Approximate values: calculated results with some random noise added.

Here the shift in the Schottky barrier for electrons for B-doped a-Ti0.50(Si,Ge)0.50/Si0.5Ge0.5 contact sample 13 (dopant on Si site 1, plane 2, coordination: 1 Ge + 3 Si) is given by approximate HSE06 + spin-orbit coupling as about 0.19 eV.
We consider Al in a void of the film (site 2, with 1 Mo and 5 Si as neighbours) at a contact of amorphous Mo0.33Si0.67 on Si, sample 3, for which the approximate r2SCAN (VASP, relaxed) shift in the Schottky barrier for electrons is about -0.04 eV.
In the approximate HSE06 (VASP, unrelaxed, k points: 2) description of sulfur incorporated in the film on the silicon site surrounded by 4 titanium and 1 silicon atoms (site 1) in sample 1 of silicon contacted with amorphous Ti0.50Si0.50, the shift in the Schottky barrier for electrons is about -0.10 eV.
For the S_Si impurity at film site 24 in wide sample 6 of the Si/a-Ti0.50Si0.50 interface (local coordination 7 Ti + 2 Si), the shift in the Schottky barrier for electrons at the approximate HSE06 + spin-orbit coupling level of theory is about 0.01 eV.
In the approximate HSE06 + spin-orbit coupling description of the In-on-Si defect in atomic layer 5 (site 1, next to 4 Si atoms) of the Si/amorphous Mo0.33Si0.67 junction, sample 4, the shift in the Schottky barrier for electrons is about 0.2 eV.
For the B-on-Si defect in atomic layer 3 (site 4, next to 4 Si atoms) of the Si/amorphous Ti0.50Si0.50 junction, sample 14, the shift in the Schottky barrier for electrons at the approximate r2SCAN (VASP, unrelaxed, k points: 2) level of theory is about 0.31 eV.
With approximate r2SCAN (VASP, relaxed), the shift in the Schottky barrier for electrons for aluminum incorporated in the film on the silicon site surrounded by 5 titanium and 3 silicon atoms (site 6) in sample 1 of silicon contacted with amorphous Ti0.33Si0.67 is about -0.2 eV.
In this work, the shift in the Schottky barrier for electrons for Sb-doped a-Ti0.50(Si,Ge)0.50/Si0.5Ge0.5 contact sample 21 (dopant on Si site 1, plane 4, coordination: 1 Ge + 3 Si) at the approximate HSE06 + spin-orbit coupling level is about -0.8 eV.
Based on approximate r2SCAN (VASP, relaxed, spin orbit: False), the shift in the Schottky barrier for electrons for the In-on-Si defect in atomic layer 4 (site 1, next to 4 Si atoms) of the Si/amorphous Ni0.50Si0.50 junction, sample 3 is estimated at 0.2 eV.
Method: approximate r2SCAN (VASP, relaxed); property: shift in the Schottky barrier for electrons; structure: As_i in the a-Ti0.50(Si,Ge)0.50 layer of a contact to Si0.5Ge0.5 (site 2, coordination 2 Ti + 2 Ge + 3 Si, sample 5); value: -0.1 eV.
Q: What is the approximate r2SCAN (VASP, relaxed) shift in the Schottky barrier for electrons for Sb-doped a-Pt0.50Si0.50/Si contact sample 1 (dopant on Si site 4, layer 1, coordination: 1 Pt + 3 Si)? A: -0.4 eV.
The short answer is that the approximate r2SCAN (VASP, relaxed) shift in the Schottky barrier for electrons for indium incorporated in the film on the silicon site surrounded by 6 titanium and 2 silicon atoms (site 4) in sample 15 of silicon contacted with amorphous Ti0.50Si0.50 is about -0.09 eV.
Our approximate r2SCAN (Ansatz, unrelaxed) estimate of the shift in the Schottky barrier for electrons for the Ga-on-Si defect in atomic layer 4 (site 2, next to 4 Si atoms) of the Si/amorphous Co0.50Si0.50 junction, sample 2 is about 0.45 eV.
